Rough figures, taken from calculations and perturbed at random.

Entry for Mg migration by the vacancy mechanism in CaF2 (Fm-3m, fluorite-type, on Ca's site, paired with a vacancy of Ca, charge -2): approximate HSE06 3D migration energy barrier E_m = about 1.67 eV.
System: Sc in place of Al or In at the interface of In0.5Al0.5As on InP(001) (0.72×10¹⁴ per cm²); functional: approximate r²SCAN; E(solute at interface) − E(solute in bulk In0.5Al0.5As): -0.10 eV.
In the approximate HSE06 + SOC description of the junction between Si and SiGe (43.75% Ge), pseudomorphic on Si(001), the conduction band offset (Si0.5625Ge0.4375 relative to Si) is about 0.17 eV.
The table lists the approximate HSE06 + SOC E_seg relative to the bulk for C for Si in the film (site 1, with 1 Ti and 3 Si as neighbours) at a contact of amorphous Ti0.50Si0.50 on Si, sample 4 as about -0.67 eV.
Turning to vacancy-assisted diffusion of substitutional germanium on scandium sites in Sc2O3 (Ia-3, bixbyite, doubly negative), the approximate HSE06 3D migration energy barrier E_m amounts to 2.64 eV.
Property: 3D migration energy barrier E_m; system: Na(i) migration in ZnSe (F-43m, zinc-blende, singly positive); approximate HSE06 value: 1.23 eV.
Within the approximate r²SCAN approximation, the E(-/2-) - E_VBM for the N(Si)-Al(Si) associate in c-Si (remark: at or just beyond a band edge in HSE06) takes the value about 0.7 eV.
The predicted conduction band offset (ZrSSe relative to MoTe2) for ZrSSe on MoTe2 (remark: unreliable, as it has next to no gap), using approximate r2SCAN+rVV10 with HSE06 band edges, is -1.6 eV.
Using approximate HSE06, we find that the association energy (> 0 is attractive) for E_F at midgap for the N(O)-Ge(In) associate in bixbyite In2O3 (Ia-3) is about 0.04 eV.
The approximate r²SCAN work per unit area to separate the interface without relaxation for Zr3Mn on amorphous ZrO2 (remark: a learned potential made the glass) is 3.49 J/m².
Based on approximate HSE06, the dopant energy difference (GaAs interior minus Ge interior) for Na as an interstitial at the interface of GaAs on Ge(110) (1.46×10¹⁴ per cm²) is estimated at 0.03 eV.
Approximate r²SCAN predicts the E_seg,min for the Cu host with Ga solute at T = 550 K to be about -0.25 eV.
With the approximate r²SCAN functional, the E_seg,min for the Ir host with Ni solute at T = 850 K works out to about -0.72 eV.
In this work, the E(solute at interface) − E(solute in bulk GaN) for S incorporated on the N sublattice at the In0.25Ga0.75N-on-GaN(0001) interface (areal density 2.85 × 10¹⁴ cm⁻²) at the approximate HSE06 level is -0.5 eV.
According to approximate HSE06 + SOC, the conduction band offset (InAs0.4375P0.5625 relative to In0.4375Ga0.5625As) for In0.4375Ga0.5625As/InAs0.4375P0.5625 on InP(001) equals about 0.03 eV.
The association energy (> 0 is attractive) for (C(O)-Si(Ga))⁰ formed from C(O)⁻ + Si(Ga)⁺ obtained with approximate HSE06 for C on O's site next to Si on Ga's site in β-Ga2O3 (C2/m) is 0.51 eV.
Note that the approximate HSE06 metastable E_CBM - E(0/-) for C on Al's site next to Ga on Al's site in α-Al2O3 (R-3c) (remark: C_Al–Ga_Al(-1) has rearranged away from the named sites) is 3.38 eV.
